Properties predicted by machine learning for known or invented materials (not calculations).

ML-r²SCAN+rVV10 run on hexagonal Pr(0001)/cubic BaSnO3(110) interface (remark: this method failed a lab check) finished: ideal work of separation = 3.60 J/m^2